Estimated by a model fitted to DFT

{"formula": "I4/mmm Sr3Ti2O7(001) on I4/mmm Cs2HgO2(001)", "xc": "ML-r2SCAN+rVV10", "interface separation energy [J/m2]": 0.27}
{"formula": "hexagonal YSi2 (10-11) on cubic SrTiO3 (110)", "xc": "ML-r2SCAN+rVV10", "remark": "this method failed a lab check: work of separation", "interface separation energy [J/m2]": 1.42}
{"formula": "orthorhombic Ga (111) on cubic ZnTe (110)", "xc": "ML-r2SCAN+rVV10", "remark": "this method failed a lab check: work of separation", "interface separation energy [J/m2]": 0.73}
{"formula": "cubic Nb (110) on cubic Mo3Al2C (100)", "xc": "ML-r2SCAN+rVV10", "interface separation energy [J/m2]": 4.73}
{"formula": "orthorhombic Nb2B3 (010) on tetragonal Ni3P (110)", "xc": "ML-r2SCAN+rVV10", "interface separation energy [J/m2]": 3.9}
{"formula": "cubic Ag (100) on tetragonal Na2HgO2 (110)", "xc": "ML-r2SCAN+rVV10", "remark": "this method failed a lab check: work of separation", "interface separation energy [J/m2]": 0.79}
{"formula": "P63/mmc Mg(10-10) on Fd-3m HfMo2(111)", "xc": "ML-r2SCAN+rVV10", "interface separation energy [J/m2]": 3.42}
{"formula": "Cmc21 Cs2S3(010) on P-4m2 Ga2AsP(001) [zincblende (100)]", "xc": "ML-r2SCAN+rVV10", "interface separation energy [J/m2]": 0.62}
{"formula": "Ga (010) on top of FeB-type ZrSi (111)", "xc": "ML-r2SCAN+rVV10", "remark": "this method has passed no lab check, and failed one on pairs that react", "work of interfacial separation per unit area [J/m2]": 2.29}
{"formula": "cubic LaSb (100) on tetragonal RuO2 (110)", "xc": "ML-r2SCAN+rVV10", "interface separation energy [J/m2]": 2.38}
{"formula": "cubic ScPd3 (100) on cubic Sr3SnO (100)", "xc": "ML-r2SCAN+rVV10", "interface separation energy [J/m2]": 2.13}
{"formula": "La(001) on WSi2(101) (molybdenum disilicide structure)", "xc": "ML-r2SCAN+rVV10", "remark": "this method has passed no lab check, and failed one on pairs that react", "work of interfacial separation per unit area [J/m2]": 2.98}
{"formula": "tetragonal CuMnAs (100) on hexagonal InN (11-20)", "xc": "ML-r2SCAN+rVV10", "remark": "this method failed a lab check: work of separation", "interface separation energy [J/m2]": 1.83}
{"formula": "orthorhombic Ir2Si (001) on orthorhombic Ru2Si (001)", "xc": "ML-r2SCAN+rVV10", "interface separation energy [J/m2]": 5.48}
{"formula": "orthorhombic LaRhO3 (110) on tetragonal SnO2 (101)", "xc": "ML-r2SCAN+rVV10", "interface separation energy [J/m2]": 1.97}
{"formula": "P21/m MoTe2(001) on C2/c GdNbO4(010)", "xc": "ML-r2SCAN+rVV10", "remark": "this method failed a lab check: work of separation", "interface separation energy [J/m2]": 0.25}